Machine-learned estimates follow: all values approximate what the named method would give, and none is a calculation or measurement. Some random noise has been added.

Note that the surrogate HSE pair binding energy (neutral pair from neutral constituents, positive means attraction) for the (Ag(i)–Cl(i)) defect complex in sinoite (Si2N2O) is about 4.2 eV.
With surrogate HSE, the binding energy (positive if they attract) (between neutral defects) for the Hf-B pair (Hf_i–B_Si) in elemental silicon-I is 1.94 eV.
This section concerns corundum-structured Al<sub>2</sub>O<sub>3</sub>(0001) covered first with 3/4 ML of S and then with Zn(0001) (remark: this method failed a lab check: a work of adhesion's change between two substrates), whose impurity-modified work of separation in surrogate r²SCAN+rVV10 is 1.3 J m-2.
Surrogate r²SCAN relaxed work of separation (cost per unit area of detaching the film, with the impurity on the more favourable face) for Al<sub>3</sub>Sc(111) in contact with Zr-ended ZrB<sub>2</sub>(0001) across an interface containing N at a dose of 4.4e14 cm^-2 (remark: not checked against measurements): about 2.9 J m-2.
The surrogate HSE number for the binding energy of the complex (neutral pair from neutral constituents, energy cost of separating the pair) of the Ag-Ni pair (Ag_i–Ni_i) in rutile titanium dioxide (P4_2/mnm) is 0.4 eV.
